Fm-3m Ni(100) on P6222 CrSi2(10-10) | ML-r²SCAN+rVV10 with HSE06 band edges (remark: this method failed a lab check) | electron Schottky barrier: 1.19 eV
NiIr3 (P63/mmc), (0001) surface | ML-BEEF-vdW, on RPBE's structures | E_ads of CO (BEEF-vdW): -1.81 eV
amorphous Hf17.2Al16.8Ta1.8O64.2 | ML-r²SCAN+rVV10 (remark: a learned potential made the glass) | E: 153 GPa
ScNi2 contact on β-Ga2O3(001) | ML-r²SCAN with HSE06 band edges (remark: this method failed a lab check) | electron Schottky barrier: -0.03 eV
amorphous Al57N43 oxide | ML-r²SCAN+rVV10 (remark: a learned potential made the glass) | mass density: 3.25 g/cm3
Ba3Br8(10-10) surface (#193), from the bulk band edges | ML-HSE06 | ionisation energy: 6.94 eV
CaCrO(PO4) (#15) | ML-r²SCAN+U | hole effective mass: 4.0 m0
AlSb/In0.75Al0.25As0.5Sb0.5, coherently strained to (001)-oriented GaSb | ML-HSE06 with spin–orbit coupling (remark: this method failed a lab check) | conduction-band edge of In0.75Al0.25As0.5Sb0.5 above that of AlSb: -0.82 eV
Ti3GeO8 (#215) | ML-r²SCAN | electronic part of the relative permittivity (εel): 6.26
β-(Al0.375Ga0.625)2O3/β-Al1.5In0.25Ga0.25O3, coherently strained to (010)-oriented β-In0.25Ga1.75O3 | an ML model of a dielectric-dependent hybrid with spin–orbit coupling (remark: this method failed a lab check) | conduction-band edge of β-Al1.5In0.25Ga0.25O3 above that of β-Al0.75Ga1.25O3: 0.23 eV
AlGeTe(10-10) surface (#186) | ML-r²SCAN+D4 | surface energy: 0.72 J m⁻²
amorphous Hf39Zr22Ir21Al18 oxide | ML-r²SCAN+rVV10 (remark: a learned potential made the glass) | mass density: 7.52 g/cm3
elemental ruthenium (#229), dilute Cu impurity | ML-r²SCAN | E_sol relative to the pure solute element: 0.69 eV
calcium ferrite-type strontium indium oxide, substitutional N impurity at the O site | ML-r²SCAN with HSE06 band edges (remark: further charges may be stable) | (1+/0) thermodynamic transition level above the valence band edge: 0.99 eV
Mn2Fe11PdN3 (#44) | ML-r²SCAN | G-modulus: 75 GPa
C5O4(110) surface (#139) | ML-RPBE | O adsorption energy (RPBE): 2.13 eV